Estimates, from a fitted model

Columns: ML-estimated heat of formation [eV/atom]; ML-estimated highest phonon frequency [cm⁻¹]; ML-estimated bulk modulus [GPa]
Nd<sub>2</sub>Zr<sub>2</sub>Sn<sub>2</sub>O<sub>11</sub>: -3.17, 740, 160
BiBr3O9: -0.20, 858, 33
CrBe<sub>13</sub>: -0.07, 816, 130
Zn<sub>3</sub>MoO<sub>6</sub> (No. 146): -1.85, 830, 110
AgW<sub>2</sub>CO<sub>7</sub>: -1.68, 1483, 69
MnN2: 0.06, 1319, 100
NiCS<sub>3</sub>: -0.22, 1184, 37
MnF<sub>4</sub>: -2.33, 692, 19